None of the values below was calculated or measured; each is a machine-learned estimate of what the named method would yield. Some random noise has been added.

If you need the work of separation after relaxation for the Au (111)-on-TaSi$_{2}$ (10$\bar{1}$1) interface carrying 10.8 atoms of Cl per square nanometre (remark: this method has passed no lab check, and failed one on pairs that react), estimated r²SCAN+rVV10 gives 0.4 J/m^2.
The estimated r²SCAN functional places the impurity-modified work of separation for TeO$_{2}$ (101) coated with Ag (001), with Si at an areal density of 3.5 nm^-2 at the boundary (remark: not checked against measurements) at 0.20 J/m^2.
Evaluating the binding energy (positive if they attract) (between neutral defects) for Te(O)–H(i) in C-type Y2O3 with estimated HSE06 gives -0.05 eV.
The value we adopt for the estimated HSE06 binding energy of the complex for neutral pair from neutral constituents (> 0 is attractive) of Si on O's site next to Si on O's site in HfO2 (Pca21) is about -0.5 eV.
The table lists the estimated r²SCAN dopant segregation energy for an interface between NiP$_{3}$ and Si (110) containing interstitial Ta (remark: an idealized interface) as -2.47 eV.
Within the estimated r²SCAN approximation, the segregation energy per atom (most stable interface position minus a position inside the semiconductor) for the Co interstitial at the buried interface of ZrSi$_{2}$-covered SiGe (100) (remark: an idealized interface) takes the value -3.20 eV.
Question: For Zn on Sn's site next to interstitial Sc in rutile SnO2 (P42/mnm), what is the binding energy of the complex (neutral defects, positive = bound) in estimated HSE06? Answer: 5.6 eV.
In the estimated r²SCAN+rVV10 description of NiAl (110)/ReB$_{2}$ (10$\bar{1}$0) with F impurities at 8.1e14 cm⁻² between film and substrate (remark: this method has passed no lab check, and failed one on pairs that react), the separation energy per unit area (after relaxation, impurity kept on the side that minimizes the energy) is 0.85 J/m^2.
If you need the interface segregation energy for the Zr interstitial at the junction of BaGe$_{6}$ and Si (110) (remark: an idealized interface), estimated r²SCAN gives -1.6 eV.
System: the oxygen–zirconium complex (O_As–Zr_i) in zinc-blende AsGa (F-43m, #216); functional: estimated HSE06; binding energy (positive if they attract) (between neutral defects): 1.4 eV.
Our estimated HSE06 estimate of the pair binding energy for neutral pair from neutral constituents (positive if bound) for Ni on Al's site next to interstitial Ta in theta-Al2O3 (C2/m) is 7.04 eV.
For a system consisting of diamond cubic Si containing an extra C atom between lattice sites attached to the vacancy-centred TeV cluster, the estimated HSE06 interstitial trapping energy (energy before capture minus energy after, neutral charge states throughout) is about 4.84 eV.
Within the estimated HSE06 approximation, the binding energy (positive if they attract) (between neutral defects) for Ge on Sc's site next to Li on Sc's site in cubic Sc2O3 (Ia-3) takes the value about 4.8 eV.
The estimated HSE06 number for the binding energy (positive if they attract) (between neutral defects) of the complex formed by vanadium at an interstitial site and a Cl dopant on a S site in 2H-MoS2 (P6_3/mmc) is 0.4 eV.
The estimated HSE06 functional places the E$_{bind}$ (positive = bound) for neutral pair from neutral constituents for Bi on O's site next to interstitial Hf in wurtzite BeO (P63mc) at 5.0 eV.
Checked the estimated r²SCAN segregation energy per dopant atom for an extra Nb atom between lattice sites at the interface that Si (110) forms with Cr$_{3}$Si (remark: an idealized interface) and got -2.2 eV.
Using estimated HSE06, we find that the binding energy of the complex (neutral pair from neutral constituents, positive = bound) for the silicon-carbon pair (Si_As–C_As) in CuAu-I ordered As₂GaIn (P4̄m2, modeled as an ordered alloy) is about 0.4 eV.
